Ba3GeO5 (R3m), (11-20) surface by an ML model of the study of adsorption in HSE06 (starting from r2SCAN's structures) → energy of adsorption of CO from the Heyd–Scuseria–Ernzerhof (HSE06) functional -0.80 eV
CoFeY2Ge2C (#8), (010) surface plane by an ML model of the study of adsorption in HSE06+D4 (starting from r2SCAN's structures) → adsorption energy E<sub>ads</sub> of NH<sub>3</sub> calculated using HSE06 with the D4 dispersion correction -1.36 eV
Ni<sub>3</sub>InPb<sub>4</sub>Al (P3m1), (0001) surface by ML-DFT (r2SCAN) → hydrogen adsorption energy calculated with the r²SCAN functional 0.14 eV
Y<sub>4</sub>Te<sub>3</sub> (R-3m), (0001) surface by ML-RPBE → ΔE<sub>ads</sub>(OH) at the RPBE level -2.43 eV